Surrogate-model predictions

According to ML-hybrid DFT (HSE06), an Ag dopant on a Sc site complexed with a N dopant on an O site (AgSc–NO) in cubic Sc2O3 (Ia-3) has a binding energy (positive if they attract) (Ag_Sc(0) + N_O(+2) → Ag_Sc–N_O(+2)) of 2.89 eV.

At the surrogate hybrid DFT (HSE06) level, a vanadium dopant on a Si site complexed with the Cl interstitial in 4H-SiC (P6_3mc) shows a binding energy (positive if they attract) (between neutral defects) of 2.78 eV.

According to estimated hybrid DFT (HSE06), C on Ga's site next to interstitial K in zinc-blende GaP (F-43m) has a binding energy (positive if they attract) (C_Ga(-1) + K_i(+1) → C_Ga–K_i(0)) of 1.01 eV.

At the estimated hybrid DFT (HSE06) level, an Al dopant on a Hf site complexed with the K interstitial (Al_Hf–K_i) in monoclinic HfO2 (P2_1/c) shows a binding energy (positive if they attract) (Al_Hf(0) + K_i(+1) → Al_Hf–K_i(+1)) of 0.84 eV.